ML-r2SCAN shifted to the HSE06 gap predicts that weberite-type Na2Te2O7 has a real part of the refractive index for E ∥ c at 589 nm of 1.9.
ML-DFT-r2SCAN predicts that Ti2MoGa (space group Fm-3m, cubic) has an interband contribution to ε_2 at 0.5 eV of 46.
ML-DFT-r2SCAN predicts that Y4Rh2RuGa (space group P4/mmm, tetragonal) has an elastic modulus c33 of 150 GPa.
ML-DFT-r2SCAN predicts that MnScAlS4 (space group Imma) has a P-wave velocity V_P of 6.7 km s⁻¹.
ML-r2SCAN+U shifted to the HSE06 gap gives MgV2F12 (space group P-3, trigonal) an Abbe number (ν_d) of 24.
ML-DFT-r2SCAN gives Ta14NbOs (space group Cmmm, orthorhombic) a reflectivity at the dip of 46 %.
ML-DFT-r2SCAN predicts that La6YAl2 (space group C2/m) has an interband contribution to ε_2 at 1.5 eV of 35.
ML-DFT-r2SCAN predicts that La2NiCu3Ga4 (space group Cmc21, orthorhombic) has an average imaginary part of the interband relative permittivity (800–2500 nm) of 41.
ML-DFT-r2SCAN predicts that C15H16N2O6 (space group P21, monoclinic) has a maximum longitudinal g coefficient of 139 mV m/N.
ML-DFT-r2SCAN predicts that ScTaIr2 (space group P4/mmm, tetragonal) has a ρ × λ (worst axis) of 10 ×10⁻¹⁶ Ω m².
ML-r2SCAN+rVV10 shifted to the HSE06 gap gives C24H31InN9Tl (space group R3m) a birefringence Δn at long wavelengths of 0.03.
ML-DFT-r2SCAN gives Fe53Co28Zr14B5 glass (remark: a learned potential made the glass) a mean coordination of 12.
ML-DFT-r2SCAN gives BaMg2In4Ge3 (space group Immm, orthorhombic) a density of states at the Fermi energy including spin-orbit interaction of 0.35 per eV per atom.
ML-DFT-r2SCAN predicts that AlIn2 (space group I4/mcm) has an elastic modulus c33 of 67 GPa.
ML-DFT-r2SCAN predicts that NdNi9Si2 (space group I41/amd, tetragonal) has a volume-normalized absorption cross section of a small nanosphere in water (400–700 nm) of 17 μm²/μm³.
ML-r2SCAN+U predicts that LiCrF4 (space group C2, monoclinic) has a largest sphere-integrated spin magnetic moment of 2.3 Bohr magnetons.
ML-DFT-r2SCAN gives Ta2FeCoNi6Ru (space group P63/mmc, hexagonal) a density of electronic states at ε_F of 0.57 per eV per atom.
ML-DFT-r2SCAN predicts that MgPtF6 (space group I-43m, cubic) has an elastic modulus c12 of 23 GPa.
ML-DFT-r2SCAN predicts that Tm2OSe2 (space group P21/c, monoclinic) has a transverse speed of sound of 2.3 km s⁻¹.
ML-r2SCAN+rVV10 shifted to the HSE06 gap gives RbCrSnSe4 (space group Pm, monoclinic) an α at 589 nm (direct transitions only) of 4 per μm.
ML-DFT-r2SCAN gives LaIn3CoAs5Rh (space group P4/nmm, tetragonal) a L* of 76.
ML-r2SCAN shifted to the HSE06 gap gives LiBe2Tl3SnF10 (space group I4/mmm, tetragonal) an Abbe number (ν_d) of 24.
ML-DFT-r2SCAN predicts that SrAg2F8 (space group I422, tetragonal) has a vibrational zero-point energy of 48 meV atom⁻¹.
ML-DFT-r2SCAN predicts that Ti6FePt3F2 (space group Fmm2) has a transverse speed of sound of 2.5 km s⁻¹.